Approximate values from a learned model for real and hypothetical materials (not simulated directly)

amorphous Ta58Hf22Ga20 oxide
functional: ML-r2SCAN+rVV10
remark: a learned potential made the glass
tensile modulus: 101 GPa

Na$_4$Ba$_2$SrAs$_4$ in Immm
functional: ML-DFT-HSE06
predicted band gap: 0.71 eV

BaSrCu$_2$O$_4$ in P-31m, strontium–barium anti-site defect pair, charge: 0
functional: ML-r2SCAN+U
energy required to interchange two atoms on nearby lattice sites: 0.12 eV

Ni (100) contact to ML phosphorene
functional: ML-r2SCAN+rVV10
unrelaxed interfacial cleavage energy: 4.22 J/m²

LaY$_2$Co$_6$ in P6/mmm
functional: ML-DFT-PBEsol
shear modulus μ: 39.2 GPa

Cd$_2$PtO$_4$ in I4/mmm
functional: ML-r2SCAN0
remark: without LO-TO splitting
highest-frequency Γ mode without LO–TO splitting: 693 cm⁻¹

largely disordered Tl on amorphous Al2O3
functional: ML-DFT-r2SCAN
remark: a learned potential made the glass; this method failed a lab check
effective workfunction Φ$_{eff}$: 3.75 eV

W$_2$C (010) (Pbcn)/4H SiC (11-20) interface
functional: ML-r2SCAN+rVV10
remark: this method failed a lab check
work of separation (WoS): 4.88 J/m²